# Predictions of a model fitted to DFT for materials that may not exist (not first-principles results)

[ML-r²SCAN] Nb2O5 (Pbam, No. 55): electronic permittivity by r2SCAN = 5.04
[ML-r2SCAN+rVV10] glassy Si0.56Al0.36Hf0.08O1.21N0.4 (remark: a learned potential made the glass): Young's modulus = 134 GPa
[ML-r²SCAN] Hf4ScN5 (I4/m, No. 87), (001) surface plane: surface energy = 1.66 J/m2
[ML-r²SCAN] AlPt4Si (P4/mmm, No. 123): plasma frequency = 6.88 eV
[ML-r2SCAN and r2SCAN+rVV10] Dy2BaSe2S2 (Pnma, No. 62): static dielectric constant = 14.1
[ML-r2SCAN+rVV10 with HSE06 band edges] Nb2PS10 (P2_12_12, No. 18), As_{S}, at the chemical potential limit most favorable to the defect (remark: further charges may be stable): formation energy with Fermi level in mid gap = 1.29 eV
[ML-HSE06] InBe2SbAs4 (I-4, No. 82), Sn_{As} (remark: further charges may be stable): transition level above valence band (0/-1) = 0.39 eV
[an ML model of a dielectric-dependent hybrid + SOC] YIn0.5Al0.5O3/LaIn0.25Al0.75O3 heterojunction on LSAT(001) (remark: this method failed a lab check): electron barrier from the first layer into the second = -0.09 eV